Mg2CaF6 [Pbcn, orthorhombic] by ML-r2SCAN → E_coh 5.1 eV per atom
Bi3As3Se8S4 [C2/m, monoclinic] by ML-r²SCAN+rVV10 → energy separation between the two highest valence bands 0.06 eV